Machine-learning estimates for known or invented materials (not simulated directly):

ML-HSE predicts that K2Zn11Mo12O48 (P1) has a formation energy of -1.86 eV atom⁻¹. ML-r²SCAN gives Y2CuSnO6 (C2/m) a formation energy of -2.63 eV atom⁻¹. ML-r²SCAN gives TiVOs6B16 (Amm2) a formation energy of -0.36 eV atom⁻¹. ML-r²SCAN gives Mo3Sn2 (I4/mcm) a formation energy of 0.19 eV atom⁻¹. ML-r²SCAN predicts that ZrIr2Al (R-3m) has a formation energy of -0.94 eV atom⁻¹. ML-r2SCAN+rVV10 predicts that MgSc2RuTe6 (Pm) has a formation energy of -0.91 eV atom⁻¹. ML-r2SCAN+rVV10 predicts that Li2Sr2Sn2S5 (P-3m1) has a formation energy of -1.46 eV atom⁻¹. ML-r2SCAN+rVV10 predicts that Li2CdSiTe4 (I-42m) has a formation energy of -0.60 eV atom⁻¹. ML-r²SCAN predicts that Sr4CeTiO8 (Amm2) has a formation energy of -3.30 eV atom⁻¹. ML-r2SCAN+U gives Ni3Nb2O8 (C2/m) a formation energy of -2.12 eV atom⁻¹. ML-r2SCAN+rVV10 gives Hf4CdGa10Ag8Sn (C2) a formation energy of -0.17 eV atom⁻¹. ML-r²SCAN predicts that La4Zn3CuAu6 (Cmcm) has a formation energy of -0.70 eV atom⁻¹. ML-r²SCAN gives Zn2SbN3 (Cmc21) a formation energy of 0.00 eV atom⁻¹. ML-r²SCAN gives PrAg4Sb12 (Ibam) a formation energy of -0.06 eV atom⁻¹. ML-r2SCAN+rVV10 predicts that Hf4SnC3 (P63/mmc) has a formation energy of -1.03 eV atom⁻¹. ML-r2SCAN+rVV10 predicts that Rb2AgInCl6 (Cc) has a formation energy of -1.65 eV atom⁻¹.